Surrogate-model predictions

The (Si<sub>O</sub>–N<sub>i</sub>) defect complex in hafnia in Pca2<sub>1</sub>, #29 was studied in ML-HSE06, where its E<sub>bind</sub> (Si<sub>O</sub>[2+] + N<sub>i</sub>[−] ⇌ (Si<sub>O</sub>-N<sub>i</sub>)[+], energy cost of separating the pair) equals 2.49 eV.
Within ML-estimated HSE06, the (V<sub>Ga</sub>–Na<sub>i</sub>) defect complex in cubic gallium arsenide is found to have an E<sub>bind</sub> (V<sub>Ga</sub>[−] + Na<sub>i</sub>[+] ⇌ (V<sub>Ga</sub>-Na<sub>i</sub>)[0], energy cost of separating the pair) of 0.64 eV.
The (P<sub>O</sub>–Zn<sub>Si</sub>) defect complex in low quartz (silica) was studied in ML-estimated HSE06, where its E<sub>bind</sub> (E<sub>F</sub> at midgap, energy cost of separating the pair) equals 2.43 eV.
Within ML-HSE06, the (Li<sub>Al</sub>–Sr<sub>Al</sub>) defect complex in α-aluminum oxide (remark: shallow levels aren't counted) is found to have a (2+/+) double donor level above the valence band of 0.56 eV.
Interstitial Be next to interstitial H in zinc-blende SiGe in F-43m (an ordered alloy) was studied in estimated HSE06 (remark: shallow levels aren't counted), where its (+/−) transition level above the valence band equals 0.92 eV.
Within estimated HSE06, Lu on In's site next to Y on In's site in InGaZnO4 in P2/m (an ordered alloy) is found to have an E<sub>bind</sub> (Lu<sub>In</sub>[0] + Y<sub>In</sub>[0] ⇌ (Lu<sub>In</sub>-Y<sub>In</sub>)[0], energy cost of separating the pair) of 0.08 eV.
A F substitutional on O paired with interstitial vanadium in β-gallium(III) oxide in C2/m, #12 was studied in estimated HSE06 (remark: shallow levels aren't counted), where its (3+/2+) triple donor level above the valence band equals 2.77 eV.
The (Ca<sub>Ga</sub>–Sc<sub>Ga</sub>) defect complex in wurtzite gallium nitride was studied in ML-HSE06, where its E<sub>bind</sub> (neutral pair from neutral constituents, energy cost of separating the pair) equals 0.03 eV.
Within ML-HSE06, the (Be<sub>La</sub>–In<sub>La</sub>) defect complex in rhombohedral perovskite LAO (remark: shallow levels aren't counted) is found to have a (0/−) acceptor level above the valence band of 0.7 eV.
Within estimated HSE06, the (F<sub>N</sub>–C<sub>i</sub>) defect complex in h-boron nitride is found to have an E<sub>bind</sub> (F<sub>N</sub>[0] + C<sub>i</sub>[0] ⇌ (F<sub>N</sub>-C<sub>i</sub>)[0], energy cost of separating the pair) of 4.8 eV.
The (Ga<sub>O</sub>–Hf<sub>Ce</sub>) defect complex in ceria (cerium dioxide) in Fm-3m, #225 was studied in ML-estimated HSE06 (remark: shallow levels aren't counted), where its (+/0) donor level above the valence band equals 2.44 eV.
Within surrogate HSE06, the (In<sub>Ca</sub>–Mg<sub>Ca</sub>) defect complex in calcium fluoride in Fm-3m, #225 is found to have an E<sub>bind</sub> (neutral pair from neutral constituents, energy cost of separating the pair) of 0.15 eV.
Within surrogate r2SCAN, H migration by the vacancy mechanism in SiC in F-43m (3C, on Si's site, paired with a vacancy of Si, charge 0) is found to have a migration barrier of 4.72 eV.
Within estimated HSE06, Ni hopping between interstitial positions in tetragonal zirconium dioxide in P4<sub>2</sub>/nmc, #137 (singly positive) is found to have a migration barrier of 1.76 eV.
Interstitial C next to interstitial Co in diamond cubic Si in Fd-3m was studied in surrogate HSE06 (remark: shallow levels aren't counted), where its (+/0) donor level above the valence band equals 0.53 eV.
Within ML-estimated HSE06, Sr on Zr's site next to Zn on Hf's site in HfZrO4 in Pc (an ordered alloy) is found to have an E<sub>bind</sub> (Sr<sub>Zr</sub>[0] + Zn<sub>Hf</sub>[−] ⇌ (Sr<sub>Zr</sub>-Zn<sub>Hf</sub>)[−], energy cost of separating the pair) of 1.27 eV.